Values estimated by a neural network for materials that may not exist

At the ML-r2SCAN+rVV10 with HSE06 band edges level, the Sn (100)/ML SnSe₂ contact (remark: this method failed a lab check) shows an electron barrier of 0.06 eV.

According to ML-r²SCAN, the (010) surface plane of InBa₃N (P-1) has a work function of 2.44 eV.

At the ML-r2SCAN+rVV10 level, monolayer HfS2 on Rh(111) shows a unrelaxed work of separation of 1.64 J/m².

According to ML-r2SCAN on a learned potential's paths, Ca hopping between interstitial positions in RuCaO₄ (P2/c) (ion charge: 2, path: the easiest) has a migration barrier of 0.44 eV.